Within ML-r2SCAN+rVV10, 1L-phosphorene on a RuAl (110) electrode is found to have a unrelaxed work of separation of 3.83 J/m².